Output of a DFT surrogate for materials that may not exist (not simulated directly):

| formula | theory | remark | ideal work of separation (W_sep) [J m⁻²] |
|---|---|---|---|
| P6222 NbSi2(10-11) on Fm-3m Cu(111), fit 2 | ML-r2SCAN+rVV10 | this method failed a lab check | 3.08 |
| hexagonal BN(0001) on top of triclinic HfZrO4(001) [baddeleyite (001)] | ML-r2SCAN+rVV10 | this method failed a lab check | 0.47 |
| cubic TiN(100) on top of wurtz-stannite Cu2HgSiSe4(010) | ML-r2SCAN+rVV10 | this method failed a lab check | 0.74 |
| F-43m TiNiSn(110) on F-43m CdSe(111)A | ML-r2SCAN+rVV10 | this method failed a lab check | 1.67 |
| Fm-3m Co2FeAl(110) on Cmce CoGe2(201) | ML-r2SCAN+rVV10 | this method failed a lab check | 3.42 |
| spinel MgIn2S4(100) on top of tetragonal SrO2(001) | ML-r2SCAN+rVV10 | this method failed a lab check | 0.37 |
| AlB2-type YbSi2(11-21) on top of half-Heusler DyNiSb(110) | ML-r2SCAN+rVV10 | this method failed a lab check | 1.93 |
| Pca21 HfO2(110) on P21/c TaON(100) | ML-r2SCAN+rVV10 | this method failed a lab check | 2.02 |